Machine-learning estimates, not calculations

crystal	space group	case	functional	result
Si2N2O	Cmc21	Mg on Si's site next to interstitial H	ML-estimated HSE06	binding energy (positive if they attract) (Mg_Si(-2) + H_i(+1) → Mg_Si–H_i(-1)) 2.61 eV
wurtzite GaN	P63mc	Cd on Ga's site next to interstitial Mn	ML-HSE06	binding energy (positive if they attract) (Fermi level at the valence band's top) 1.58 eV
cuprite (Cu2O)	-	W(Cu)-Sn(Cu) associate	surrogate HSE06	binding energy (positive if they attract) (Sn_Cu(+1) + W_Cu(+1) → Sn_Cu–W_Cu(+2)) -0.45 eV
tetragonal TiSrO3	I4/mcm, no. 140	O(i)-Sn(Sr) associate	ML-HSE06	binding energy (positive if they attract) (between neutral defects) 1.38 eV
bixbyite In2O3	-	N(i)-Li(i) associate	estimated HSE06	binding energy (positive if they attract) (Li_i(+1) + N_i(0) → Li_i–N_i(+1)) 0.34 eV
2H-AlN	-	N(Al)-Ca(Al) associate	ML-predicted HSE06	binding energy (positive if they attract) (Ca_Al(-1) + N_Al(+1) → Ca_Al–N_Al(0)) 1.36 eV
2H-MoS2	-	S(i)-La(Mo) associate	ML-HSE06	binding energy (positive if they attract) (La_Mo(-1) + S_i(+1) → La_Mo–S_i(0)) 1.02 eV
rhombohedral AlLaO3	R-3c, no. 167	Va(Al)-Va(Al) associate	ML-predicted HSE06	binding energy (positive if they attract) (between neutral defects) 1.1 eV
4H-SiC	P63mc	S on C's site next to S on C's site	ML-HSE06	binding energy (positive if they attract) (S_C(+1) + S_C(+1) → S_C–S_C(+2)) 0.28 eV
zinc-blende ZnSe	-	Sn(Zn)-Li(Zn) associate	ML-predicted HSE06	binding energy (positive if they attract) (between neutral defects) 1.99 eV
cubic BN	-	Ti(B)-Hf(B) associate	ML-estimated HSE06	binding energy (positive if they attract) (Hf_B(0) + Ti_B(0) → Hf_B–Ti_B(0)) 1.69 eV
low quartz (SiO2)	-	N(O)-I(O) associate	ML-HSE06	binding energy (positive if they attract) (Fermi level at mid-gap) 1.58 eV
A-La2O3	-	Nb(La)-Hf(La) associate	ML-HSE06	binding energy (positive if they attract) (Fermi level at mid-gap) 0.25 eV
zinc-blende AlAs	F-43m	La on Al's site next to Ti on Al's site	ML-estimated HSE06	binding energy (positive if they attract) (La_Al(0) + Ti_Al(+1) → La_Al–Ti_Al(+1)) 0.17 eV
monoclinic HfO2	P21/c	N on O's site next to interstitial Be	surrogate HSE06	binding energy (positive if they attract) (N_O(-1) + Be_i(0) → N_O–Be_i(-1)) 0.27 eV
monoclinic ZrO2	P2_1/c, no. 14	Hf(Zr)-Cl(O) associate	estimated HSE06	binding energy (positive if they attract) (between neutral defects) 0.09 eV
diamond-cubic Ge	Fd-3m, no. 227	Li(i)-Be(Ge) associate	ML-predicted HSE06	binding energy (positive if they attract) (Be_Ge(-2) + Li_i(+1) → Be_Ge–Li_i(-1)) 0.65 eV
zinc-blende SiGe	F-43m	P on Si's site next to interstitial Co, an ordered alloy	ML-estimated HSE06	binding energy (positive if they attract) (P_Si(+1) + Co_i(+1) → P_Si–Co_i(+2)) -0.38 eV
zinc-blende GaAs	F-43m	Si on As's site next to Te on As's site	ML-predicted HSE06	binding energy (positive if they attract) (Fermi level at the valence band's top) 0.28 eV
α-Al2O3	R-3c, no. 167	Sc(Al)-Be(Al) associate	ML-HSE06	binding energy (positive if they attract) (Fermi level at the valence band's top) 0.13 eV
cubic Sc2O3	-	Zr(Sc)-C(O) associate	surrogate HSE06	binding energy (positive if they attract) (between neutral defects) 2.71 eV
beta-Ga2O3	C2/m	Cl on O's site next to interstitial vanadium (V, which isn't a vacancy)	ML-HSE06	binding energy (positive if they attract) (Cl_O(+1) + vanadium_i(0) → Cl_O–vanadium_i(+1)) 0.04 eV
α-quartz GeO2	P3121	Cu on Ge's site next to Na on Ge's site	estimated HSE06	binding energy (positive if they attract) (Cu_Ge(-1) + Na_Ge(-2) → Cu_Ge–Na_Ge(-3)) 0.19 eV
cubic Y2O3	Ia-3	Nb on Y's site next to Nb on Y's site	ML-HSE06	binding energy (positive if they attract) (between neutral defects) 0.42 eV